A fitted model's guesses for known or invented materials (not simulated directly)

ML-r2SCAN run on Si2Ga2Sn3 (Cmcm, no. 63) finished: density of electronic states at ε_F = 0.34 per eV per atom
ML-r2SCAN run on Sc2Ni2Zn (P4/m, no. 83) finished: density of electronic states at ε_F = 0.68 per eV per atom
ML-r2SCAN+rVV10 run on Sn3Se4 (P-43m, no. 215) finished: density of electronic states at ε_F = 0.48 per eV per atom
ML-r2SCAN run on Ca7LaCoAg8Pd5 (Pmmm, no. 47) finished: density of electronic states at ε_F = 0.36 per eV per atom
ML-r2SCAN run on Ni2Pt2Mn (C2/c, no. 15) finished: density of electronic states at ε_F = 0.9 per eV per atom
ML-r2SCAN run on Cu10SiSe6 (P-31m, no. 162) finished: density of electronic states at ε_F = 0.22 per eV per atom
ML-r2SCAN+rVV10 run on LaSc2Te4 (C2/m) finished: density of electronic states at ε_F = 0.44 per eV per atom
ML-r2SCAN run on Ca2Rh4P3Sb (P-4m2, no. 115) finished: density of electronic states at ε_F = 0.46 per eV per atom
ML-r2SCAN run on Zr6Ga2C (P2_1/c, no. 14) finished: density of electronic states at ε_F = 0.7 per eV per atom
ML-r2SCAN run on TiVGaC (P-3m1, no. 164) finished: density of electronic states at ε_F = 0.36 per eV per atom
ML-r2SCAN run on CaZn17GaIr5Rh2 (P3m1) finished: density of electronic states at ε_F = 0.31 per eV per atom
ML-r2SCAN run on NbRuPd4 (C2/m) finished: density of electronic states at ε_F = 0.7 per eV per atom